Machine-learning estimates, not calculations

## monoclinic HfO2 (No. 14), Al–K complex (Al_Hf–K_i)
ML-predicted HSE06 results
binding energy (positive if they attract) (Al_Hf(0) + K_i(+1) → Al_Hf–K_i(+1)): 0.84 eV

## orthorhombic YF3, La_i migration, q = +3
ML-predicted r2SCAN results
migration barrier: 2.01 eV

## cubic GaP, Lu–O complex (Lu_Ga–O_P)
ML-predicted HSE06 results
binding energy (positive if they attract) (Lu_Ga(0) + O_P(-1) → Lu_Ga–O_P(-1)): 1.05 eV

## C (Fd-3m), As on C's site next to Zn on C's site
ML-HSE06 results
binding energy (positive if they attract) (Fermi level at the conduction band's bottom): 1.64 eV

## HfZrO4 (Pc), N on O's site next to Y on Hf's site, an ordered alloy
surrogate HSE06 results
binding energy (positive if they attract) (N_O(+1) + Y_Hf(-1) → N_O–Y_Hf(0)): 0.23 eV

## zinc-blende GaAs (No. 216), P–vacancy complex (P_As–V_As)
surrogate HSE06 results
binding energy (positive if they attract) (between neutral defects): 0.2 eV

## wurtzite AlN (No. 186), Cd–H complex (Cd_Al–H_i)
ML-predicted HSE06 results
binding energy (positive if they attract) (Fermi level at the valence band's top): 0.31 eV

## bixbyite In2O3, In-vacancy-assisted migration of In-site W, q = -2
estimated r2SCAN results
migration barrier: 3.15 eV